Task: estimate the ML-r2SCAN+U result for BaCuVO4 (P21).
Answer: energy offset of the next same-spin conduction band 0.01 eV

Q: What does ML-r2SCAN+U+rVV10 give for Cu2Ni3Au5F25 (R3m)?
A: The energy offset of the next same-spin conduction band is 0.07 eV.

Task: estimate the ML-DFT (r2SCAN) result for KFeAlH6 (Imma).
Answer: energy offset of the next same-spin conduction band 0.32 eV

Q: What does ML-r2SCAN+U give for CuNiSi2O6 (C2/c)?
A: The energy offset of the next same-spin conduction band is 0.02 eV.

Task: estimate the ML-r2SCAN+U result for double perovskite Sr2NiUO6.
Answer: energy offset of the next same-spin conduction band 0.00 eV

Q: What does ML-r2SCAN+U+rVV10 give for CuAl2F6 (C2)?
A: The energy offset of the next same-spin conduction band is 2.36 eV.

Q: What does ML-DFT (r2SCAN) give for Ba5ZrCuWO11 (I4/mmm)?
A: The energy offset of the next same-spin conduction band is 1.47 eV.

Task: estimate the ML-r2SCAN+U result for CrTi3Sr2(PS4)6 (R3).
Answer: energy offset of the next same-spin conduction band 0.01 eV

Q: What does ML-r2SCAN+U+rVV10 give for Ni(SbF6)2 (Cmce)?
A: The energy offset of the next same-spin conduction band is 0.27 eV.

Q: What does ML-r2SCAN+U give for CuGa2O4 (Cm)?
A: The energy offset of the next same-spin conduction band is 0.10 eV.

Task: estimate the ML-DFT (r2SCAN) result for K2Hg2IrO6 (C2/m).
Answer: energy offset of the next same-spin conduction band 0.11 eV

Q: What does ML-r2SCAN+U give for BaCuIrO5 (P-3m1)?
A: The energy offset of the next same-spin conduction band is 0.02 eV.

Q: What does ML-r2SCAN+U give for Cu2PtFe(CO3)4 (P-1)?
A: The energy offset of the next same-spin conduction band is 0.25 eV.

Task: estimate the ML-DFT (r2SCAN) result for Eu3TlO6 (P-1).
Answer: energy offset of the next same-spin conduction band 0.02 eV

Task: estimate the ML-r2SCAN+rVV10 result for CsRb2Pu3Ag3S3O6 (P-1).
Answer: energy offset of the next same-spin conduction band 0.05 eV

Task: estimate the ML-r2SCAN+U result for Y4MgCr3O12 (P-1).
Answer: energy offset of the next same-spin conduction band 1.40 eV